Estimated by a model fitted to DFT

## Al2O3 in C2/m, diffusing Ag interstitials carrying total charge 0, θ-phase
surrogate r2SCAN results
migration enthalpy: 0.17 eV

## Si2N2O, Ti atom at an interstitial site with charge +1, orthorhombic
estimated HSE06 results
kinetic barrier to long-range diffusion: 0.72 eV

## TiO2 in P42/mnm, interstitial H diffusion, rutile, charge -1
ML-r2SCAN results
long-range migration barrier: 0.76 eV

## MgO in Fm-3m, La hopping via vacancies, rock-salt, on Mg's site, paired with a vacancy of Mg, charge -1
ML-predicted r2SCAN results
rate-limiting migration barrier: 3.07 eV

## GaAs in F-43m, As-site Cl with an adjacent As vacancy [+3], zinc-blende
ML-r2SCAN results
migration enthalpy: 2.33 eV

## cubic BN, Ca on interstitial sites, q = +2
ML-estimated r2SCAN results
kinetic barrier to long-range diffusion: 1.96 eV

## GaP, As_i in the +3 charge state, zinc-blende
ML-estimated r2SCAN results
activation energy for migration: 1.54 eV

## rhombohedral LiTaO3, Ca in interstitial configuration carrying total charge +2
surrogate HSE06 results
migration enthalpy: 2.19 eV

## Co in P63/mmc, substitutional Sc on the Co sublattice diffusing with a Co vacancy, hcp
surrogate r2SCAN results
energy barrier for diffusion (excluding formation): 1.07 eV

## ZrSiO4, C interstitial carrying total charge -2, zircon-type
surrogate r2SCAN results
migration barrier: 1.33 eV